ML estimates for possibly hypothetical materials (not calculations):

ML-r²SCAN with HSE06 band edges run on Ba4Cs4As3P (F-43m, No. 216), point defect H(i), at the defect's most favorable μ limit (remark: further charges may be stable) finished: E_form (EF at midgap) = 0.68 eV
ML-r²SCAN with HSE06 band edges run on In2CaTe4 (Fddd, No. 70), point defect As(Te), at the defect's most favorable μ limit (remark: further charges may be stable) finished: E_form (EF at midgap) = 0.84 eV
ML-r²SCAN+rVV10 with HSE06 band edges run on Ga3Cu3Te4S2 (C2, No. 5), point defect V(S), at the defect's most favorable μ limit (remark: further charges may be stable) finished: E_form (EF at midgap) = 1.54 eV
ML-r²SCAN+rVV10 with HSE06 band edges run on InSe (P63/mmc, No. 194), point defect N(Se), at the defect's most favorable μ limit (remark: further charges may be stable) finished: E_form (EF at midgap) = 2.47 eV
ML-r²SCAN with HSE06 band edges run on Cd3Ti3YSbO13 (P2/c, No. 13), point defect V(Sb), at the defect's most favorable μ limit (remark: further charges may be stable) finished: E_form (EF at midgap) = 5.02 eV
ML-r²SCAN with HSE06 band edges run on Sc4C3 (I-43d, No. 220), point defect P(C), at the defect's most favorable μ limit (remark: further charges may be stable) finished: E_form (EF at midgap) = 1.56 eV
ML-r²SCAN with HSE06 band edges run on In3AlO6 (R-3), Sn on In's site, in the growth that favours it most (remark: further charges may be stable) finished: E_form (EF at midgap) = -1.22 eV
ML-r²SCAN with HSE06 band edges run on BeCu2O4 (Fd-3m, No. 227), point defect O(Cu), at the defect's most favorable μ limit (remark: further charges may be stable) finished: E_form (EF at midgap) = 4.34 eV
ML-r²SCAN with HSE06 band edges run on HgP2 (Pna21), C on P's site, in the growth that favours it most (remark: further charges may be stable) finished: E_form (EF at midgap) = 2.17 eV
ML-r²SCAN+rVV10 with HSE06 band edges run on ZnBeTe2 (R3m, No. 160), point defect Gd(Zn), at the defect's most favorable μ limit (remark: further charges may be stable) finished: E_form (EF at midgap) = 2.33 eV
ML-r²SCAN with HSE06 band edges run on SrZnSi2O6 (C2/c), Pr on Sr's site, in the growth that favours it most (remark: further charges may be stable) finished: E_form (EF at midgap) = -0.17 eV
ML-r²SCAN with HSE06 band edges run on IrSiS (P21/c, No. 14), point defect Sc(Ir), at the defect's most favorable μ limit (remark: further charges may be stable) finished: E_form (EF at midgap) = 2.97 eV
an ML model of the study of a defect (r²SCAN, against HSE06's band edges, with one trapped carrier's self-interaction removed) run on Hf3Ca2O8 (C2/m, No. 12), point defect H(i) (remark: further charges may be stable) finished: ΔHf of the defect at EF = E_VBM + Eg/2 in its most favorable growth limit = 0.63 eV
ML-r²SCAN with HSE06 band edges run on FeB3O6 (R-3, No. 148), point defect B(Fe), at the defect's most favorable μ limit (remark: further charges may be stable) finished: E_form (EF at midgap) = 1.82 eV
ML-r²SCAN+rVV10 with HSE06 band edges run on BaTeSe3 (Pnma, No. 62), point defect Cs(Ba), at the defect's most favorable μ limit (remark: further charges may be stable) finished: E_form (EF at midgap) = 0.10 eV
ML-r²SCAN with HSE06 band edges run on BaZrP2O8 (P-1, No. 2), point defect Ba(i), at the defect's most favorable μ limit (remark: further charges may be stable) finished: E_form (EF at midgap) = 2.25 eV